The following values are all machine-learning estimates of the named functional's results, rather than calculations or measurements. Some random noise has been added.

We consider the Ir2Si (Co2Si type)/SiGe(110) interface with one S atom in an interstitial position (remark: an idealized interface), for which the ML-r2SCAN segregation energy (minimum dopant energy over interface sites minus its energy within the semiconductor) is -2.37 eV.
For the Pd(111)/rutile-structured RuO2(110) interface after the addition of Ti at 0.83 monolayer coverage (remark: this method has passed no lab check, and failed one on pairs that react), the work of separation after relaxation at the ML-r2SCAN+rVV10 level of theory is about 4.1 J/m^2.
The best-site segregation energy for one C atom in place of a host Si atom at the junction of FeB4 and Si(110) (remark: an idealized interface), according to ML-r2SCAN, is -0.8 eV.
The ML-HSE06 number for the overall cluster binding energy (all species neutral, positive when more stable than the fully separated parts) of a monovacancy with two Zn and two Si substituted in its first shell in germanium is about 1.7 eV.
In ML-r2SCAN+rVV10, the relaxed work of separation associated with TiSi2(111) (C49 type) covered first with O at 0.43 monolayer coverage and then with TiN(001) (remark: this method has passed no lab check, and failed one on pairs that react) is 0.4 J/m^2.
Density functional theory with ML-r2SCAN puts the energy of segregation (dopant at the optimal interface site minus dopant in the semiconductor) for S at a site normally held by Ge at the junction of Ta5Si3 and Ge(100) (remark: an idealized interface) at -3.5 eV.
ML-HSE06 predicts the E_bind for neutral defects (energy released on pairing) for B_Si–Re_Si in zircon-type HfSiO4 to be 1.9 eV.
Applied to one Al atom in place of a host Ge atom at the interface that Ge(100) forms with a-Tm0.9Zn0.1O1.45 (remark: an idealized interface; a learned potential made the glass), ML-r2SCAN gives the dopant segregation energy (positive if the dopant prefers the semiconductor interior to every interface site) as -4.2 eV.
In ML-r2SCAN, the interfacial work of separation associated with Al(111) deposited over 1.1e15 atoms/cm² of H on rhombohedral trifluoride-structured AlF3(01-12) (remark: not checked against measurements) is 0.6 J/m^2.
System: a layer of NiAl(110) on a substrate of β-YF3-structured YF3(010) with 0.38 ML of C sandwiched between them (remark: not checked against measurements); functional: ML-r2SCAN; interfacial work of separation: 0.56 J/m^2.
Using ML-r2SCAN, we find that the best-site segregation energy (interface minus semiconductor interior) for a substitutional Bi atom at the boundary between SiGe(100) and a film of a-La0.9Ga0.1O1.5 (remark: an idealized interface; a learned potential made the glass) is -0.59 eV.
The ML-HSE06 binding energy (positive if they attract) (between neutral defects) for In on Sc's site next to interstitial Mn in cubic Sc2O3 (Ia-3) is about 1.0 eV.
For Os(0001) on wurtzite-structured ZnO(10-10) with C at an areal density of 11.9 nm^-2 trapped beneath the film (remark: not checked against measurements), ML-r2SCAN gives the separation energy per unit area (after relaxation, impurity kept on the side that minimizes the energy) as 1.1 J/m^2.
Note that the ML-r2SCAN relaxed work of separation (cost per unit area of detaching the film, with the impurity on the more favourable face) for a film of Sb(0001) on FeSi-structured CoSi(001) with a sheet density of 9.4e14 C atoms per cm² at the interface (remark: not checked against measurements) is 0.2 J/m^2.
